Estimates for ideal, clean interfaces

hexagonal vanadium aluminum carbide (0001)/trigonal Ti₃O (101̄1) interface by surrogate r²SCAN+rVV10 → work per unit area to separate the interface into two free surfaces 4.1 J/m2
hexagonal dihafnium sulfide (101̄2)/tetragonal dizirconium silicide (101) interface by surrogate r²SCAN+rVV10 → work per unit area to separate the interface into two free surfaces 3.31 J/m2
cubic Cu₃Au (100)/tetragonal Zr₅Te₄ (110) interface by surrogate r²SCAN+rVV10 → work per unit area to separate the interface into two free surfaces 1.66 J/m2
hexagonal Mn₅Ge₃ (101̄0)/orthorhombic disilicon dinitride oxide (110) interface by surrogate r²SCAN+rVV10 (remark: this method failed a lab check: work of separation) → work per unit area to separate the interface into two free surfaces 1.68 J/m2
trigonal Ge₂As₂Te₅ (0001)/rock-salt potassium iodide (100) interface by surrogate r²SCAN+rVV10 → work per unit area to separate the interface into two free surfaces 0.22 J/m2
hexagonal LaGa₂ (0001)/α-MoB (001) interface by surrogate r²SCAN+rVV10 → work per unit area to separate the interface into two free surfaces 2.88 J/m2
hexagonal cobalt (101̄1)/orthorhombic Cs₂P₃ (001) interface by surrogate r²SCAN+rVV10 (remark: this method failed a lab check: work of separation) → work per unit area to separate the interface into two free surfaces 0.38 J/m2
Pmmn Cu3Sn(100) on Cmcm BaPd(010) by surrogate r²SCAN+rVV10 → work per unit area to separate the interface into two free surfaces 1.4 J/m2
orthorhombic Hf₃AlN (001)/CsCl-type thorium monotelluride (110) interface by surrogate r²SCAN+rVV10 → work per unit area to separate the interface into two free surfaces 2.08 J/m2
cubic gallium arsenide (111)B/cubic sodium sulfide (111) interface by surrogate r²SCAN+rVV10 → work per unit area to separate the interface into two free surfaces 0.82 J/m2
α-Pa (101)/cubic yttrium phosphide (100) interface by surrogate r²SCAN+rVV10 → work per unit area to separate the interface into two free surfaces 1.93 J/m2
hexagonal thulium (101̄1)/orthorhombic Ru₅Si₃ (010) interface by surrogate r²SCAN+rVV10 → work per unit area to separate the interface into two free surfaces 4.22 J/m2